Estimated by a model fitted to DFT

When the first-neighbour pair formed by a single La atom replacing Hf and one O atom in an interstitial position in HfO2 [Pca21] is calculated with ML-HSE06, the binding energy (positive if they attract) (between neutral defects) is 0.83 eV. When the Ag_C-P_Si pair in 4H-SiC is calculated with ML-HSE06, the fixed-charge binding energy (q = +1) is 1.13 eV.